compound & symmetry & theory & birefringence (λ = 589 nm) \\
\hline
At$_{5}$Br$_{4}$I$_{15}$K$_{8}$Nb$_{4}$ & P1 & ML-r²SCAN+rVV10 shifted to the HSE06 gap & 0.29 \\
AgBiCl$_{6}$Pd & P4$_{2}$nm & ML-r²SCAN shifted to the HSE06 gap & 0.196 \\
Ta2O4(CO3) & C2/c & ML-r²SCAN+rVV10 shifted to the HSE06 gap & 0.162 \\
AsCdP & C2 & ML-r²SCAN shifted to the HSE06 gap & 0.63 \\
NbO$_{4}$Rh & Imma & ML-r²SCAN shifted to the HSE06 gap & 0.201 \\
TlMnAs2O7 & P-1 & ML-r²SCAN+U shifted to the HSE06 gap & 0.091 \\
O$_{3}$TiZn & R-3 & ML-r²SCAN shifted to the HSE06 gap with spin–orbit coupling & 0.178 \\
O$_{12}$P$_{4}$Tl$_{2}$Zn & Cc & ML-r²SCAN shifted to the HSE06 gap & 0.0201 \\
H$_{2}$SZr & R3m & ML-r²SCAN shifted to the HSE06 gap & 0.75 \\
CdO$_{6}$PdSr$_{3}$ & R-3c & ML-r²SCAN shifted to the HSE06 gap & 0.110 \\
As$_{2}$FrO$_{8}$Ta & C2/m & ML-r²SCAN shifted to the HSE06 gap & 0.033 \\
SnSi23O48 & C2/m & ML-r²SCAN shifted to the HSE06 gap & 0.0161 \\
ordered Zn$_{0.5}$Mg$_{0.5}$Se & Pmn2$_{1}$ & ML-r²SCAN shifted to the HSE06 gap & 0.0224 \\
Cs2K3SbO6 & C2/m & ML-r²SCAN shifted to the HSE06 gap & 0.115 \\
YBr3 & R-3 & ML-r²SCAN+rVV10 shifted to the HSE06 gap & 0.029 \\
As$_{2}$O$_{5}$ & I-4m2 & ML-r²SCAN shifted to the HSE06 gap & 0.028 \\
Cs$_{2}$O$_{9}$Zr$_{4}$ & R-3m & ML-r²SCAN+rVV10 shifted to the HSE06 gap & 0.070 \\
In$_{2}$Mn$_{3}$O$_{18}$Te$_{3}$ & R32 & ML-r²SCAN shifted to the HSE06 gap & 0.129 \\
Cr$_{13}$H$_{9}$NO$_{6}$ & P-1 & ML-r²SCAN+rVV10 shifted to the HSE06 gap & 0.57 \\
AlIn$_{2}$O$_{6}$Sc & R3 & ML-r²SCAN shifted to the HSE06 gap & 0.056 \\
ZnPuO4 & Cmmm & ML-r²SCAN shifted to the HSE06 gap & 0.61 \\
Ag$_{2}$Cl$_{6}$TlY & R-3 & ML-r²SCAN+rVV10 shifted to the HSE06 gap & 0.0248 \\
Fe$_{2}$Li$_{2}$MnO$_{12}$P$_{3}$ & P2$_{1}$2$_{1}$2$_{1}$ & ML-r²SCAN+U shifted to the HSE06 gap & 0.028 \\
O$_{6}$Tl$_{4}$Zn$_{3}$ & P1 & ML-r²SCAN+U shifted to the HSE06 gap & 0.33 \\
C$_{8}$H$_{9}$CrF$_{8}$O$_{4}$Sb & P1 & ML-r²SCAN+rVV10 shifted to the HSE06 gap & 0.078 \\
C12H8N2O4S3 & P-1 & ML-r²SCAN+rVV10 shifted to the HSE06 gap & 0.95 \\
Hf$_{7}$O$_{16}$Si & P1 & ML-r²SCAN shifted to the HSE06 gap & 0.057 \\
Nd$_{2}$O$_{12}$S$_{3}$ & C2/c & ML-r²SCAN shifted to the HSE06 gap & 0.0250 \\
La2GeIF & P3m1 & ML-r²SCAN+rVV10 shifted to the HSE06 gap & 0.73 \\
MgO$_{12}$P$_{3}$TiV & Cc & ML-r²SCAN+U shifted to the HSE06 gap & 0.074 \\
BrN$_{2}$Nd$_{3}$Te & Pnma & ML-r²SCAN+rVV10 shifted to the HSE06 gap & 0.188 \\
ordered Hf$_{0.5}$Zr$_{0.5}$Se$_{0.5}$S$_{2.5}$ & Pm & ML-r²SCAN+rVV10 shifted to the HSE06 gap & 0.52 \\